Estimates for ideal, clean interfaces

| formula | functional | remark | work of separation W_sep [J m-2] |
|---|---|---|---|
| P4/mmm NbIr(101) on P-3m1 CaCd2Sb2(01-11) | ML-r2SCAN+rVV10 | this method failed a lab check: work of separation | 1.8 |
| Fm-3m K2PtCl6(111) on R3m InSe(0001) | ML-r2SCAN+rVV10 | - | 0.2 |
| AuSn(0001) on top of La3TaO7(110) | ML-r2SCAN+rVV10 | this method failed a lab check: work of separation | 1 |
| LaRh2(100) on top of NaInS2(10-14) | ML-r2SCAN+rVV10 | this method failed a lab check: work of separation | 1.6 |
| Fm-3m Ag(111) on Pm-3m YMg(100) | ML-r2SCAN+rVV10 | - | 2.2 |
| NbSe2(0001) on top of FeAs2(001) | ML-r2SCAN+rVV10 | this method failed a lab check: work of separation | 1.2 |
| ZnIn2Se4(100) on top of NdSF(001) | ML-r2SCAN+rVV10 | - | 0.3 |
| NbIr3(100) on top of BaPd(111) | ML-r2SCAN+rVV10 | - | 2.7 |